Task: estimate the ML-r2SCAN result for a (130)-oriented BaCr3Ag2 surface (space group Cmmm).
Answer: surface energy 0.85 J/m²

Q: What does ML-r2SCAN+D4 give for a (001)-oriented NaMo2F12 surface (space group P-1)?
A: The surface energy is 0.10 J/m².

Q: What does ML-r2SCAN+U give for a (201)-oriented Gd8Cr7RuO24 surface (space group P-1)?
A: The surface energy is 1.58 J/m².

Q: What does ML-r2SCAN give for the (10-14) surface of LuAlF6 (space group R-3)?
A: The surface energy is 0.95 J/m².

Q: What does ML-r2SCAN give for the (10-14) surface of Ge3Ir2Se3 (space group R-3)?
A: The surface energy is 1.16 J/m².

Task: estimate the ML-r2SCAN+rVV10 result for the (110) surface of Cd3TiS5 (space group I4/mcm).
Answer: surface energy 0.53 J/m²

Q: What does ML-r2SCAN give for a (11-20)-oriented SrBiAlTiO6 surface (space group R3)?
A: The surface energy is 1.21 J/m².

Task: estimate the ML-r2SCAN+rVV10 result for a (10-11)-oriented Rb4YBr3Cl4 surface (space group P6_3).
Answer: surface energy 0.28 J/m²

Q: What does ML-r2SCAN give for a (11-28)-oriented ScHf2Al6 surface (space group P6/mmm)?
A: The surface energy is 1.60 J/m².

Task: estimate the ML-r2SCAN+rVV10 result for a (100)-oriented Pb2P2O6 surface (space group P2_1/c).
Answer: surface energy 0.40 J/m²

Task: estimate the ML-r2SCAN+rVV10 result for a (0001)-oriented RbTaThMoSe6 surface (space group P-6).
Answer: surface energy 0.30 J/m²

Task: estimate the ML-r2SCAN result for the (100) surface of Zn2ZrTiN4 (space group Pc).
Answer: surface energy 1.49 J/m²

Q: What does ML-PBEsol give for a (001)-oriented Ti4Pt2C3 surface (space group P4/mmm)?
A: The surface energy is 1.54 J/m².

Q: What does ML-r2SCAN+rVV10 give for a (21-30)-oriented Sb3STe3 surface (space group P6_3/m)?
A: The surface energy is 0.25 J/m².

Q: What does ML-r2SCAN give for the (100) surface of Zn3CdH8 (space group I-4)?
A: The surface energy is 0.25 J/m².

Task: estimate the ML-r2SCAN result for the (21-30) surface of InAl4 (space group P6/mmm).
Answer: surface energy 0.69 J/m²

Q: What does ML-r2SCAN give for a (001)-oriented Si3Ge surface (space group P-4m2)?
A: The surface energy is 1.31 J/m².

Q: What does ML-r2SCAN give for the (301) surface of BaSiN (space group P2)?
A: The surface energy is 0.55 J/m².

Task: estimate the ML-r2SCAN result for a (201)-oriented K12Tl4CoHg7F32 surface (space group P4/mmm).
Answer: surface energy 0.24 J/m²

Task: estimate the ML-r2SCAN+rVV10 result for a (011)-oriented SrSn2S3 surface (space group P2_1/c).
Answer: surface energy 0.44 J/m²

Task: estimate the ML-r2SCAN result for a (131)-oriented LaRu2CP surface (space group Cmcm).
Answer: surface energy 1.45 J/m²

Task: estimate the ML-RPBE result for a (13-1)-oriented Y3PdTe2 surface (space group C2/m).
Answer: surface energy 0.52 J/m²

Q: What does ML-r2SCAN+rVV10 give for a (10-17)-oriented KNaIr2Se2S2 surface (space group R-3m)?
A: The surface energy is 0.81 J/m².

Task: estimate the ML-r2SCAN+rVV10 result for a (11-20)-oriented ZrSn2Se6 surface (space group P3m1).
Answer: surface energy 0.60 J/m²

Q: What does ML-r2SCAN give for the (131) surface of La11Ni4Al9 (space group Cmmm)?
A: The surface energy is 1.01 J/m².

Task: estimate the ML-RPBE result for a (11-1)-oriented CuCd2LiSe4 surface (space group Cm).
Answer: surface energy 0.12 J/m²

Task: estimate the ML-r2SCAN result for a (001)-oriented Fe15InGe4 surface (space group P4/mmm).
Answer: surface energy 1.84 J/m²

Task: estimate the ML-r2SCAN result for the (110) surface of CrB (space group I41/amd).
Answer: surface energy 2.99 J/m²

Task: estimate the ML-r2SCAN+rVV10 result for a (010)-oriented Cd30SiSe22O10 surface (space group Cm).
Answer: surface energy 0.53 J/m²

Task: estimate the ML-r2SCAN result for a (112)-oriented RbHfFe2AsSe7 surface (space group I-4m2).
Answer: surface energy 0.23 J/m²

Task: estimate the ML-r2SCAN+rVV10 result for a (211)-oriented Ag3In2Ge3P6 surface (space group I-43m).
Answer: surface energy 0.99 J/m²

Task: estimate the ML-r2SCAN result for a (151)-oriented ScFe4B2 surface (space group Cmmm).
Answer: surface energy 2.45 J/m²